Estimates for ideal, clean interfaces

We ran ML-estimated r2SCAN+rVV10 on P42/mnm RuO2(110) on Fm-3m Co(110) and found that its work of interfacial separation is 2.51 J/m^2.
We ran ML-estimated r2SCAN+rVV10 on MgSiN2 (100) (Pna21)/Sm2O2S (01-11) (P-3m1) and found that its work of interfacial separation is 1.69 J/m^2.
When Pm-3m HfRu(110) on Cmcm Zr3AlN(021) is calculated with ML-estimated r2SCAN+rVV10, the work of interfacial separation is 3.87 J/m^2.
When W (110) (Im-3m)/CoSn (0001) (P6/mmm) is calculated with ML-estimated r2SCAN+rVV10, the work of interfacial separation is 5.15 J/m^2.
When YSb (100) (Fm-3m)/SnF3 (100) (Fm-3m) is calculated with ML-estimated r2SCAN+rVV10 (remark: this method failed a lab check: work of separation), the work of interfacial separation is 0.76 J/m^2.
When R-3m Cs2O(0001) on P21/m HfSe3(10-1) is calculated with ML-estimated r2SCAN+rVV10, the work of interfacial separation is 0.37 J/m^2.
When Sm (0001) (P63/mmc)/AgGaTe2 (103) (I-42d) is calculated with ML-estimated r2SCAN+rVV10 (remark: this method failed a lab check: work of separation), the work of interfacial separation is 1.88 J/m^2.
We ran ML-estimated r2SCAN+rVV10 on Te (10-10) (P3121)/LaOCl (001) (P4/nmm) and found that its work of interfacial separation is 0.21 J/m^2.
We ran ML-estimated r2SCAN+rVV10 on Fm-3m LaSe(100) on P63/mmc SrAgP(10-12) (remark: this method failed a lab check: work of separation) and found that its work of interfacial separation is 1.11 J/m^2.
When Bi2MgO6 (101) (P42/mnm)/TiO2 (101) (P42/mnm) is calculated with ML-estimated r2SCAN+rVV10, the work of interfacial separation is 1.51 J/m^2.
When BaSiN2 (010) (Cmce)/K2SO4 (001) (Pnma) is calculated with ML-estimated r2SCAN+rVV10, the work of interfacial separation is 0.79 J/m^2.
We ran ML-estimated r2SCAN+rVV10 on Fe4N (111) (Pm-3m)/Pt (111) (Fm-3m) and found that its work of interfacial separation is 5.68 J/m^2.
We ran ML-estimated r2SCAN+rVV10 on Cmc21 Al4CO4(110) on Fm-3m Be2C(111) and found that its work of interfacial separation is 1.37 J/m^2.
We ran ML-estimated r2SCAN+rVV10 on Cs (110) (Im-3m)/Cr3Si (110) (Pm-3n) and found that its work of interfacial separation is 1.02 J/m^2.
We ran ML-estimated r2SCAN+rVV10 on MnIr (112) (P4/mmm)/Zn (10-10) (P63/mmc) and found that its work of interfacial separation is 3.24 J/m^2.
When Fm-3m CrN(100) on F-43m CuI(100) is calculated with ML-estimated r2SCAN+rVV10, the work of interfacial separation is 0.89 J/m^2.